compound, space group, functional, bulk modulus [GPa]
CuSbP2, I-42d, ML-DFT (r2SCAN), 76
MoVS₅F, "P2₁, monoclinic", ML-DFT (r2SCAN), 27
Ba4Mg3Ag, P4/mmm, ML-DFT (r2SCAN), 18
Ta₂CsSbO₈, "P2/c, monoclinic", ML-r2SCAN+rVV10, 82